# ML estimates for materials that may not exist

Calculations on HfZr3Nb8 (Fm-3m) with ML-r²SCAN yield a formation energy of 0.1 eV per atom. With ML-r²SCAN, we obtain for Ba3Y5Zr2N10 (No. 12) a formation energy of -1.6 eV per atom. With ML-r2SCANh, we obtain for In2AlP3 (No. 119) a formation energy of -0.5 eV per atom. With ML-optB86b-vdW, we obtain for NaGdZn2PdI10 (C2/c) a formation energy of -0.8 eV per atom. Calculations on Cu3AsCo4 (No. 121) with ML-r2SCAN+rVV10 yield a formation energy of 0.1 eV per atom. With ML-r2SCAN+rVV10, we obtain for Zr2WFe2 (P4/mbm) a formation energy of 0.1 eV per atom. With ML-r²SCAN, we obtain for Na2Ca2SnIr2O9 (No. 14) a formation energy of -1.9 eV per atom. With ML-r²SCAN, we obtain for Tb10Sc18In3S23 (No. 47) a formation energy of -1.9 eV per atom. With ML-r2SCAN+rVV10, we obtain for Li13Ba5 (P-3m1) a formation energy of 0.0 eV per atom. With ML-HSE, we obtain for MgCo2H6 (No. 227) a formation energy of -0.1 eV per atom. Calculations on TiMoFeZn (F-43m) with ML-r²SCAN yield a formation energy of 0.0 eV per atom. With ML-r²SCAN, we obtain for Zr2CrZn (No. 129) a formation energy of -0.1 eV per atom. Calculations on Li9SnMo2O12 (No. 1) with ML-r2SCAN+U yield a formation energy of -2.2 eV per atom. Calculations on KCdTlBr6 (No. 149) with ML-r2SCAN+rVV10 yield a formation energy of -1.0 eV per atom. With ML-r2SCAN+U, we obtain for MnTaPO6 (No. 31) a formation energy of -2.7 eV per atom. Calculations on GeNp3O8 (No. 221) with ML-r²SCAN yield a formation energy of -3.2 eV per atom. With ML-r²SCAN, we obtain for LuRhB2 (No. 62) a formation energy of -0.8 eV per atom. Calculations on Na3LaOs2Mo2O12 (No. 43) with ML-r²SCAN yield a formation energy of -2.0 eV per atom. With ML-r²SCAN, we obtain for TaNb4ReO12 (No. 149) a formation energy of -2.6 eV per atom. Calculations on Cs2MnV2O6Cl2 (Cmm2) with ML-r2SCAN+U yield a formation energy of -2.3 eV per atom. Calculations on Ti4Se3 (I-43d) with ML-r²SCAN yield a formation energy of -1.0 eV per atom. Calculations on PdIr2 (No. 71) with ML-r²SCAN yield a formation energy of 0.1 eV per atom. With ML-r²SCAN, we obtain for YThO2N (No. 73) a formation energy of -3.2 eV per atom. With ML-r²SCAN, we obtain for ordered KPt2Ga0.5Al0.5 (No. 147) a formation energy of -0.5 eV per atom.